Predictions of a model fitted to DFT for possibly hypothetical materials

CaCo2Ge2 (I4/mmm) by ML-r2SCAN -> elastic stiffness C12 45 GPa